Learned estimates of DFT results for real and hypothetical materials (not simulated directly)

According to ML-DFT (r2SCAN), a-Zr–La–O–N (25.1 at.% Zr, 14.8 at.% La, 35.5 at.% O and 24.6 at.% N) (remark: a learned potential made the glass) has a static relative permittivity of 28.
According to ML-r²SCAN+rVV10 with HSE06 band edges, 1L-SnO/Rh(111) (remark: this method failed a lab check) has an n-type Schottky barrier of 1.8 eV.
At the ML-DFT (r2SCAN) level, the (001) surface of AlZr3N5 (Cm) shows a surface formation energy of 1.4 J m-2.
According to an ML model of the study of a defect (r²SCAN+rVV10, against HSE06's band edges), H at an interstitial site in ordered BeTe0.75Se0.25 (#121) (remark: further charges may be stable) has an E_form (mid-gap Fermi level, growth conditions favoring the defect) of 1.9 eV.
According to ML-DFT (r2SCAN), RbNaCaLu4O8 (#11) has a conduction-band effective mass of 0.6 m₀.
At the ML-r²SCAN+rVV10 level, Ba3LaAs3 (barium lanthanum arsenide) (#14) shows an enthalpy of formation of -1.4 eV per atom.
According to ML-DFT (r2SCAN), Ni3Li11 (C2/m) has an enthalpy of formation of 0.0 eV per atom.
According to ML-hybrid DFT (HSE06), ZrUO4 (zirconium uranium oxide) (#123) has a predicted electronic band gap of 2.4 eV.
At the ML-DFT (r2SCAN) level, the (100) surface of Ag2FeTeO6 (P21/c) shows a surface formation energy of 0.9 J m-2.
At the ML model of a dielectric-dependent hybrid + SOC level, the SrSnxTi1−xO3 (x = 0.75)/Sr0.5Ca0.5Zr0.5Hf0.5O3 interface, (001) orientation, at the in-plane lattice constant of LaScO3 (remark: this method failed a lab check) shows a conduction band discontinuity ΔE_c (positive if higher in Sr0.5Ca0.5Zr0.5Hf0.5O3) of 1.1 eV.
According to ML-r²SCAN+rVV10, a-Sb3Te4Se3 (remark: a learned potential made the glass) has a formation energy relative to the pure elements of -0.1 eV per atom.
According to ML-r²SCAN+rVV10 with HSE06 band edges, a native Bi interstitial in Sr2ZnBi2 intermetallic (#57) (remark: further charges may be stable) has an acceptor ionization energy (0/-) of 0.1 eV.